Machine-learning estimates, not calculations

When Be on Ge's site next to Ni on Ge's site in rutile GeO2 is calculated with estimated HSE06, the binding energy when E_F lies at the conduction band's bottom is -1.34 eV.

When the Zn_i-Zn_i complex in wurtzite ZnO is calculated with surrogate HSE06, the binding energy (positive if they attract) (between neutral defects) is -0.53 eV.

We ran ML-predicted DFT-HSE06 on the complex formed by substitutional Al and substitutional vanadium in C [Fd-3m] and found that its pair binding energy (Fermi energy at the conduction band edge, positive means attraction) is -1.67 eV.

We ran ML-estimated HSE06 on Se substituting for Zn with Ge on the Zn sublattice as its nearest neighbour in zinc-blende ZnSe and found that its energy released by the reaction Ge_Zn(0) + Se_Zn(-2) → Ge_Zn–Se_Zn(-2) is 0.43 eV.

When an extra, interstitial Fe atom beside a Ta atom occupying a B site in cubic BAs is calculated with surrogate HSE06, the binding energy when E_F lies at mid-gap is 0.49 eV.

We ran surrogate HSE06 on the first-neighbour pair formed by F at a site normally held by O and the Co interstitial in cubic Sc2O3 [Ia-3] and found that its pair binding energy (F_O(+1) + Co_i(+1) → F_O–Co_i(+2)) is -0.15 eV.

We ran surrogate HSE06 on a nearest-neighbor pair of a Mn_i interstitial and substitutional strontium on the hafnium sublattice in polar orthorhombic HfO2 and found that its binding energy (positive if they attract) (Sr_Hf(-1) + Mn_i(+4) → Sr_Hf–Mn_i(+3)) is 2.09 eV.

When C on B's site next to Sc on B's site in h-BN [P63/mmc] is calculated with surrogate HSE06, the binding energy at E_F = the valence band's top is 0.56 eV.

We ran surrogate hybrid DFT (HSE06) on N at an interstitial site neighboring vanadium at an interstitial site in c-Si and found that its pair binding energy ((N(i)-vanadium(i))^+ from N(i)^0 + vanadium(i)^+, isolated defects minus complex) is 2.13 eV.

We ran estimated HSE06 hybrid DFT on a pair made of Ni at an interstitial site and vanadium at an interstitial site in zincblende gallium arsenide and found that its pair binding energy (positive means attraction) for neutral pair from neutral constituents is 0.41 eV.

We ran ML-predicted HSE06 on the first-neighbour pair formed by the Be_i defect and interstitial Fe in wurtzite GaN [P63mc] and found that its stabilization energy of the pair in Be_i(+2) + Fe_i(0) + e⁻ → Be_i–Fe_i(+1) is 0.52 eV.

When Ti on Hf's site next to interstitial Cl in zircon-type HfSiO4 is calculated with surrogate HSE06, the binding energy (positive if they attract) (Ti_Hf(0) + Cl_i(+1) → Ti_Hf–Cl_i(+1)) is 0.72 eV.

We ran ML-predicted HSE06 on the first-neighbour pair formed by a single Cr atom replacing Si and interstitial C in zinc-blende SiGe (an ordered alloy) and found that its binding energy (positive if they attract) (Fermi level at mid-gap) is 0.88 eV.

When Hf on the Y sublattice with a single Li atom replacing Y as its nearest neighbour in cubic Y2O3 [Ia-3] is calculated with ML-predicted HSE06, the binding energy when E_F lies at the conduction band's bottom is 0.1 eV.

We ran surrogate HSE06 on substitutional Au on the C site and the Cl-on-C substitution side by side in 4H-SiC and found that its association energy for Au_C(-1) + Cl_C(+2) → Au_C–Cl_C(+1) is 2.28 eV.

When a complex of hafnium substituting for aluminum and interstitial carbon in α-Al2O3 [R-3c] is calculated with ML-estimated HSE06, the complex binding energy, Hf_Al(+1) + C_i(+4) → Hf_Al–C_i(+5) is -1.67 eV.